Estimates for ideal, clean interfaces

Q: What does ML-predicted r²SCAN+rVV10 give for β′-NbRu(101) deposited on cubic NbO(100)?
A: The separation work is 4.6 J/m².

Q: What does ML-predicted r²SCAN+rVV10 give for hexagonal Ru(0001) deposited on fcc Cu(110)?
A: The separation work is 3.6 J/m².

Q: What does ML-predicted r²SCAN+rVV10 give for monoclinic GeS<sub>2</sub>(001) deposited on orthorhombic Ba<sub>2</sub>ZnSb<sub>2</sub>(110)?
A: The separation work is 0.5 J/m².

Q: What does ML-predicted r²SCAN+rVV10 give for monoclinic InGa<sub>3</sub>N<sub>4</sub>(010) [wurtzite (11-20)] deposited on β-NaN<sub>3</sub>(01-12)?
A: The separation work is 0.6 J/m².

Task: estimate the ML-predicted r²SCAN+rVV10 result for Pnnm RuSb2(010) on I41/amd YPO4(110).
Answer: separation work 0.4 J/m²

Task: estimate the ML-predicted r²SCAN+rVV10 result for orthorhombic Ba<sub>2</sub>ZnSb<sub>2</sub>(010) deposited on tetragonal AgYTe<sub>2</sub>(001).
Answer: separation work 0.7 J/m²

Q: What does ML-predicted r²SCAN+rVV10 give for tetragonal HfH<sub>2</sub>(112) deposited on monoclinic Ta<sub>2</sub>Se<sub>3</sub>(10-1)?
A: The separation work is 1.3 J/m².

Task: estimate the ML-predicted r²SCAN+rVV10 result for R-3m PdCoO2(01-15) on R32 Ni3Se2(10-11).
Answer: separation work 1.7 J/m²

Q: What does ML-predicted r²SCAN+rVV10 give for cubic MgRh<sub>2</sub>O<sub>4</sub>(110) deposited on cubic BAs(110)?
A: The separation work is 2.6 J/m².

Task: estimate the ML-predicted r²SCAN+rVV10 result for P63/mmc AuSn(10-11) on R-3 BaSnF6(11-20) (remark: this method failed a lab check: work of separation).
Answer: separation work 0.4 J/m²

Q: What does ML-predicted r²SCAN+rVV10 give for cubic LaSb(100) deposited on tetragonal CuAu(110)?
A: The separation work is 1.7 J/m².

Q: What does ML-predicted r²SCAN+rVV10 give for tetragonal YB<sub>4</sub>(100) deposited on hexagonal LaSeF(10-12) (remark: this method failed a lab check: work of separation)?
A: The separation work is 1.7 J/m².

Q: What does ML-predicted r²SCAN+rVV10 give for orthorhombic AuSn<sub>4</sub>(010) deposited on tetragonal Ba<sub>2</sub>Nb<sub>5</sub>O<sub>9</sub>(001)?
A: The separation work is 1 J/m².

Q: What does ML-predicted r²SCAN+rVV10 give for tetragonal TaO<sub>2</sub>(100) deposited on rock-salt PaAs(100)?
A: The separation work is 1.7 J/m².

Q: What does ML-predicted r²SCAN+rVV10 give for Ca(111) bonded to rock salt-structured SrO(110) (remark: this method failed a lab check: a work of adhesion's change between two substrates)?
A: The ideal work of separation (W<sub>sep</sub>) is 1.2 J/m².

Q: What does ML-predicted r²SCAN+rVV10 give for antiperovskite K<sub>3</sub>OI(100) deposited on hexagonal BN(0001)?
A: The separation work is 0.3 J/m².